Machine-learning estimates for real and hypothetical materials (not simulated directly):

H₂₅C₂₅S₂N₂ClO₆ (Cc, No. 9) by ML-r²SCAN+rVV10 => shear modulus 4.9 GPa